RhSCl (R-3m), (0001) surface by ML-r²SCAN+rVV10 => ionization energy 6.45 eV
S₈TaTe₂Y (0 1 0) (Cmce) by ML-r2SCAN => ionization energy 5.66 eV